# A fitted model's guesses for real and hypothetical materials (not first-principles results)

[ML-r²SCAN] TaReB4 [Pbam]: sunlight absorbed by an opaque piece = 41.9 %
[ML-r²SCAN] Ca5Pt4Au [P4/mmm, #123]: volume = 21.2 Å³ per atom